Estimates from a network trained on simulations for known or invented materials (not calculations)

Formula; Space group; System; Functional; Remark; Result
interface of InAsP (P content 37.5%) with Hg₀.₂₅Zn₀.₇₅Se₀.₁₈₇₅Te₀.₈₁₂₅, pseudomorphic on ZnTe(001); -; -; ML-HSE06 + SOC; this method failed a lab check; hole barrier from the first layer into the second -0.1 eV
monoclinic Ce₂AlGe₆; C2/m; -; ML-r2SCAN meta-GGA; -; shear modulus 48 GPa
amorphous Si₂₄.₇Al₁₅.₁O₃₆.₇N₂₃.₅; -; -; an ML model of a learned potential; -; density 2.8 g/cm³
Fe2TeO6; Pbcn; (110) surface, from the bulk band edges; ML-r2SCAN meta-GGA; -; ionization energy 7.7 eV
Nb₄N₅/InGaP₂(110) metal-semiconductor junction; -; -; ML-r2SCAN with HSE06 band edges; this method failed a lab check; electron barrier 0.9 eV
(110) orthorhombic Ba₂PtO₃ surface; Immm; from the bulk band edges; ML-r2SCAN meta-GGA; -; ionization energy 3.5 eV
(010) monoclinic Sr₂MnO₃ surface; C2/c; -; ML-r2SCAN+U; -; surface energy 0.8 J/m²
amorphous Ge45As5S50; -; -; ML-HSE06 hybrid DFT; a learned potential made the glass; predicted gap without tail states 2.1 eV
monoclinic Co₂BPSe₆; C2; temperature: 300; ML-r2SCAN+rVV10; -; mean lattice thermal conductivity with one isotope of each element at 300 K by the Boltzmann equation in r2SCAN 4 W/(m K)
LaSe/Si(001) metal-semiconductor junction, with segregated B; -; -; ML-r2SCAN with HSE06 band edges; this method failed a lab check; electron barrier 0.6 eV
orthorhombic Ti₅Pt₆; Cmcm; -; ML-r2SCAN meta-GGA; -; formation energy -1.0 eV per atom
bilayer of LuSCl; -; -; ML-r2SCAN+rVV10; this method failed a lab check; work of separation 0.22 J/m²
triclinic C₂₀H₁₄O₂; P1̄; neutral C vacancy, C-rich; ML-r2SCAN meta-GGA; -; formation energy 0.2 eV
monoclinic NaLi₂UMnPS₇; P2/m; -; ML-r2SCAN+rVV10; -; hole mass 2.7 m_e
Sc2TaC3; C2/m; -; ML-HSE06 hybrid DFT; -; predicted band gap 0.0 eV
tetragonal titanium orthosilicate (TiSiO₄); I4₁/amd; O vacancy; ML-PBE0; further charges may be stable; transition level above valence band (0/-1) 4.4 eV